{"formula": "TlFeRhF7", "sg": "P1", "xc": "ML-r2SCAN", "remark": "without LO-TO splitting", "ω_max(Γ) [cm⁻¹]": 585}
{"formula": "Tm10Se4S5Cl6O15", "sg": "P-1", "case": "V(Cl) migration, ion charge: -1, path: the easiest", "xc": "ML-r2SCAN on a learned potential's paths", "E_mig [eV]": 1.1}